| formula | space group | theory | isochoric specific heat at 298 K [J/(g K)] |
|---|---|---|---|
| Ag2Au3In | R32 | ML-DFT-r2SCAN | 0.16 |
| Sr$_{2}$AlGe | Amm2 | ML-DFT-r2SCAN | 0.35 |
| Bi$_{7}$Cu$_{16}$CrO$_{32}$ | C2 | ML-r²SCAN+U | 0.36 |
| LaIr$_{2}$B$_{2}$Mo | I4/mmm | ML-DFT-r2SCAN | 0.20 |
| Co$_{2}$H$_{6}$O | Pc | ML-r²SCAN+rVV10 | 0.74 |
| NbPtIn | F$\bar{4}$3m | ML-DFT-r2SCAN | 0.18 |
| Sb$_{8}$Se$_{9}$S$_{3}$ | P$\bar{1}$ | ML-r²SCAN+rVV10 | 0.27 |
| SrCu$_{2}$Al$_{2}$ | P4/nmm | ML-DFT-r2SCAN | 0.44 |
| GeSrVS4 | P21/m | ML-r²SCAN+rVV10 | 0.47 |
| Ca5Sb3 | P63/mcm | ML-r²SCAN+rVV10 | 0.34 |
| Sr$_{3}$Mg$_{3}$W$_{4}$O$_{14}$ | R$\bar{3}$c | ML-DFT-r2SCAN | 0.36 |
| AgFe$_{4}$F$_{14}$ | C2/c | ML-r²SCAN+U | 0.67 |